ML-r²SCAN+rVV10 gives RaB<sub>2</sub>O<sub>4</sub> (C2/m) a predicted band gap of 5.05 eV. an ML model of an optimally tuned hybrid with spin-orbit coupling predicts that Ba<sub>2</sub>Ca<sub>15</sub>Ni<sub>4</sub>PoS<sub>20</sub> (Pm) has a predicted band gap of 1.54 eV. ML-r²SCAN with hybrid band edges predicts that the GaAs/a-Be<sub>0.7</sub>Si<sub>0.3</sub>O<sub>1.3</sub> interface (remark: a learned potential made the glass; this method failed a lab check) has a conduction band step from GaAs to Be<sub>0.7</sub>Si<sub>0.3</sub>O<sub>1.3</sub> of 3.47 eV. ML-RPBE predicts that the (110) surface of Nb4BBi2 (I4/m) has a H adsorption energy (RPBE) of -0.28 eV. ML-r²SCAN+rVV10 predicts that InSn<sub>2</sub>Bi (I-42d) has a plasma frequency ω<sub>p</sub> of 1.19 eV. ML-r²SCAN+rVV10 with HSE06 band edges predicts that Ru(0001) bonded to SiC(110) (zinc blende structure) has an n-type SBH of 0.75 eV. ML-r²SCAN+rVV10 gives InSn<sub>7</sub>As<sub>2</sub> (P1) an elastic shear modulus of 19.7 GPa. ML-DD-RSH-CAM gives an oxygen vacancy (V<sub>O</sub>) in PtOBr<sub>2</sub> (Pca2<sub>1</sub>) (remark: further charges may be stable) an acceptor ionization energy (0/−) of 1.48 eV. ML-HSE06 predicts that Sr2Cd(BO3)2 (C2/m) has a predicted band gap of 4.89 eV. ML-r2SCAN gives beryllium selenide (F-43m) a r2SCAN electronic dielectric constant of 5.58. ML-r2SCAN predicts that ErZn<sub>12</sub>/AlN(0001) has an interfacial energy γ of 1.82 J m⁻². ML-HSE06 gives antisite silver on the indium sublattice (Ag<sub>In</sub>) in Ag<sub>2</sub>InGaO<sub>4</sub> (P-3m1) (remark: further charges may be stable) a (+/0) defect level above the top of the valence band of 0.17 eV. ML-r2SCAN gives Y<sub>6</sub>TiN<sub>3</sub> glass (remark: a learned potential made the glass) a density (d) of 4.72 g/cm3. ML-r2SCAN gives Cd<sub>8</sub>Ge(001) surface (I4/mmm) a surface energy γ of 0.44 J m⁻². ML-r2SCAN gives Be<sub>5</sub>PdTe<sub>6</sub> (P4<sub>2</sub>/mmc) a predicted band gap of 0.81 eV. ML-r²SCAN+rVV10 predicts that amorphous As62P7Te31 (remark: a learned potential made the glass) has a Young modulus of 23.7 GPa.